Estimates, from a fitted model

compound | ML-estimated volume per atom [Å³]
O4H2CuN2S2: 11.74
Rb2FeMo3O11 (R-3c): 16.95
YInSi: 22.1
MgMn5S6O24: 12.24
ZrV2C4N2Cl2O6: 17.64
Ge4FePH3O4: 14.23
FeSn0.2Sb1.8: 20.6
Si3H3IrO2F2: 14.46
CsVGa2Se7: 28.2
Ti2As: 15.85
BH3Ru4Pb12O12: 17.75
Fe0.8Mg0.2 (Im-3m, #229): 13.30
Li2W3Mo3O16: 11.19
Cs2PtAs4H2OC4: 22.8
Na2PtSe2O8: 13.95
GaCu0.15Fe2.85: 12.48